Properties predicted by machine learning for possibly hypothetical materials.

amorphous Si0.83La0.17Ox by ML-r²SCAN+rVV10 (remark: a learned potential made the glass) → mass per unit volume 3.03 g/cm³
HfTa on amorphous ZrO2 by ML-r2SCAN (remark: a learned potential made the glass; this method failed a lab check) → effective gate work function φm,eff 3.75 eV
rhombohedral Pt6InBi (R3m) by ML-r2SCAN → ΔEf -0.23 eV atom⁻¹
cubic La3Si4Te2Pt15 (Im-3m), (411) slab by ML-PBEsol → vacuum work function 4.28 eV
Ag2F(01-11)/SrSnO3(001) by ML-r²SCAN+rVV10 with HSE06 band edges (remark: this method failed a lab check) → φBn 0.92 eV
rhombohedral K3Bi3NpS8 (R-3m), antisite neptunium on the potassium sublattice (NpK) by ML-HSE06 (remark: further charges may be stable) → (1+/0) CTL above the VBM 2.15 eV
tetragonal KCa4Ge3 (I4/mcm) by ML-r²SCAN, from the Fermi surface → average plasma frequency 1.48 eV
In0.25Ga0.75N–In0.125Al0.625Ga0.25N heterointerface grown on ZnO(0001) by ML-HSE06 + spin-orbit coupling (remark: this method failed a lab check) → valence band lineup (In0.25Ga0.75N measured from In0.125Al0.625Ga0.25N) 0.46 eV